Surrogate-model predictions

CuAlO2 (01-12) [R-3m] covered by ScF3 (100) [Pm-3m] by ML-predicted r²SCAN+rVV10 -> work of separation 1.06 J/m²
P6/mmm TaB2(10-12) on Pm-3m PdCu3(110) by ML-predicted r²SCAN+rVV10 -> work of separation 3.86 J/m²
Nd2O2S (0001) [P-3m1] covered by LaSn3 (110) [Pm-3m] by ML-predicted r²SCAN+rVV10 (remark: this method failed a lab check: work of separation) -> work of separation 0.78 J/m²
NaErS2 (0001) [R-3m] covered by KYS2 (0001) [R-3m] by ML-predicted r²SCAN+rVV10 -> work of separation 1.38 J/m²
InS (101) [Pnnm] covered by Nb (111) [Im-3m] by ML-predicted r²SCAN+rVV10 (remark: this method failed a lab check: work of separation) -> work of separation 3.09 J/m²
MgCl2 (0001) [P-3m1] covered by HfRu (110) [Pm-3m] by ML-predicted r²SCAN+rVV10 (remark: this method failed a lab check: work of separation) -> work of separation 0.27 J/m²
P63/mmc C(0001) on Pnma IrSi(101) by ML-predicted r²SCAN+rVV10 -> work of separation 0.36 J/m²
Ba (110) on Zr-ended SrZrO3 (010) by ML-predicted r²SCAN+rVV10 (remark: this method failed a lab check: a work of adhesion's change between two substrates) -> work of separation 1.31 J/m²
Ni3B (010) [Pnma] covered by TiN (100) [Fm-3m] by ML-predicted r²SCAN+rVV10 -> work of separation 3.01 J/m²
CaSnO3 (01-12) [R-3] covered by Co2MnGa (110) [Fm-3m] by ML-predicted r²SCAN+rVV10 (remark: this method failed a lab check: work of separation) -> work of separation 1.83 J/m²
Al(111) on C(111) (diamond structure) by ML-predicted r²SCAN+rVV10 (remark: this method failed its lab check) -> work of separation 0.78 J/m²
R-3 ScCl3(0001) on R-3 Y6WO12(11-20) by ML-predicted r²SCAN+rVV10 -> work of separation 0.35 J/m²
LaMg (110) [Pm-3m] covered by Nb5B6 (010) [Cmmm] by ML-predicted r²SCAN+rVV10 -> work of separation 3.19 J/m²
Pm-3m SrTl(100) on Fm-3m SrF2(110) by ML-predicted r²SCAN+rVV10 (remark: this method failed a lab check: work of separation) -> work of separation 0.76 J/m²
BaGeF6 (10-10) [R-3m] covered by HfZrO4 (001) [P-1] [baddeleyite (001)] by ML-predicted r²SCAN+rVV10 -> work of separation 0.65 J/m²
UO3 (100) [Pm-3m] covered by SrTl (110) [Pm-3m] by ML-predicted r²SCAN+rVV10 (remark: this method failed a lab check: work of separation) -> work of separation 1.83 J/m²